| compound | symmetry | theory | bulk modulus K [GPa] |
|---|---|---|---|
| tetragonal Bi10Sn9Y4Ba6 | P4/nmm, no. 129 | ML-r2SCAN+rVV10 | 41.8 |
| trigonal Zn3Al2LaGe3P10 | P3m1, no. 156 | ML-r2SCAN+rVV10 | 80 |
| Y3Al2In3O12 | Ibca | ML-r2SCAN | 170 |
| Hf2CuB2 | Cmmm | ML-r2SCAN | 188 |
| monoclinic Cs6SiGe2Mo9O36 | Cc, no. 9 | ML-r2SCAN | 27.1 |
| tetragonal Ga2Pd9Nb | P4/mmm, no. 123 | ML-r2SCAN | 185 |
| tetragonal TaOF3 | P-421m, no. 113 | ML-r2SCAN+U+rVV10 | 63 |
| orthorhombic Sc2ZnTe4 | Pnma, no. 62 | ML-r2SCAN+rVV10 | 49.8 |
| orthorhombic Cd2Mg7O9 | Immm, no. 71 | ML-r2SCAN | 161 |
| monoclinic Mo2Mn6Mg4Ba5O26 | C2/m, no. 12 | ML-r2SCAN+U | 118 |
| monoclinic Ag2Ca4Sr | P21/m, no. 11 | ML-r2SCAN | 22.5 |
| monoclinic Ti2P2O12Se | Cc, no. 9 | ML-r2SCAN | 75 |